Learned estimates of DFT results for real and hypothetical materials (not first-principles results):

Q: What does ML-r2SCAN+U give for Ta2Zn2P2WSO14 (P-1, no. 2) (remark: without LO-TO splitting)?
A: The highest zone-center phonon frequency is 1147 cm-1.

Task: estimate the ML-r2SCAN+rVV10 with HSE06 band edges result for I4/mmm TiH2(101) on P63/mmc MoTe2(0001) (remark: this method failed a lab check).
Answer: electron barrier 0.24 eV